Values estimated by a neural network for possibly hypothetical materials.

ML-r2SCAN+rVV10 predicts that Ba4CaSe5 (R-3m) has a hole eff. mass of 0.92 m_0.

ML-r2SCAN gives Mg5NdGe3B3O16 (P3c1, trigonal) a hole eff. mass of 6.6 m_0.

ML-r2SCAN gives PtCu2O4 (Cmmm, orthorhombic) a hole eff. mass of 1.99 m_0.

ML-r2SCAN gives LaHfO3F (P1, triclinic) a hole eff. mass of 3.5 m_0.

ML-r2SCAN+rVV10 predicts that C22H16S (P-1, triclinic) has a hole eff. mass of 6.9 m_0.

ML-r2SCAN gives Mg3Zn5S8 (I-4) a hole eff. mass of 1.23 m_0.

ML-r2SCAN gives CaTlInPdF10 (P21) a hole eff. mass of 15.4 m_0.

ML-r2SCAN predicts that strontium sulphate (SrSO4) (P21/c, monoclinic) has a hole eff. mass of 8.6 m_0.

ML-r2SCAN+U+rVV10 predicts that KCuNiF6 (P-1) has a hole eff. mass of 7.8 m_0.

ML-r2SCAN gives BiCs3Se3 (P213, cubic) a hole eff. mass of 14.2 m_0.

ML-r2SCAN predicts that SrKAsO4 (Pnma, orthorhombic) has a hole eff. mass of 4.8 m_0.

ML-r2SCAN gives disodium tellurate (Na2TeO4) (P21/c, monoclinic) a hole eff. mass of 9.5 m_0.

ML-r2SCAN+U predicts that Sc11CuO16 (P2/m, monoclinic) has a hole eff. mass of 8.7 m_0.

ML-r2SCAN+rVV10 gives SnK4Se4 (P21/c, monoclinic) a hole eff. mass of 4.6 m_0.

ML-r2SCAN predicts that ordered Hf0.875Zr0.125NiS3 (R-3c, rhombohedral) has a hole eff. mass of 1.97 m_0.

ML-r2SCAN+rVV10 predicts that C15H10Br2ClHgN3O (P-1, triclinic) has a hole eff. mass of 5.1 m_0.

ML-r2SCAN+rVV10 predicts that ordered Cs0.5K0.5MnSb (P-3m1, trigonal) has a hole eff. mass of 0.73 m_0.

ML-r2SCAN+rVV10 gives N2H9SbO4 (P21/c, monoclinic) a hole eff. mass of 14.4 m_0.

ML-r2SCAN+rVV10 predicts that sodium hexafluoroarsenate(V) (NaAsF6) (R-3, rhombohedral) has a hole eff. mass of 25.1 m_0.

ML-r2SCAN gives V6YLaBa4O22 (Pmmn, orthorhombic) a hole eff. mass of 7.5 m_0.

ML-r2SCAN+U predicts that Cl3Mn2F12·12H2O (P-1, triclinic) has a hole eff. mass of 18.3 m_0.

ML-r2SCAN+U gives Ba2CoSnO4 (Pca21) a hole eff. mass of 2.72 m_0.

ML-r2SCAN gives AgTaP4O13 (P212121, orthorhombic) a hole eff. mass of 25.7 m_0.

ML-r2SCAN+rVV10 predicts that C14H26NiO6 (P-1) has a hole eff. mass of 14.8 m_0.

ML-r2SCAN gives TiPtSn (Cm) a hole eff. mass of 1.45 m_0.

ML-r2SCAN gives NpLaF6 (Imm2, orthorhombic) a hole eff. mass of 48 m_0.

ML-r2SCAN+rVV10 predicts that CsSrTeBr (R-3m, rhombohedral) has a hole eff. mass of 2.08 m_0.

ML-r2SCAN gives MgCa2AsN (I41/amd, tetragonal) a hole eff. mass of 0.46 m_0.

ML-r2SCAN+rVV10 gives Sr6Te4IrBr5Cl2 (C2/m, monoclinic) a hole eff. mass of 1.99 m_0.

ML-r2SCAN+rVV10 predicts that Nb2Cs5S4Br9 (Immm, orthorhombic) has a hole eff. mass of 3.6 m_0.

ML-r2SCAN gives NaLi3SbIrS3 (Fd-3m, cubic) a hole eff. mass of 1.22 m_0.

ML-r2SCAN+rVV10 predicts that C12H8AgF6N6P (P-1, triclinic) has a hole eff. mass of 5.6 m_0.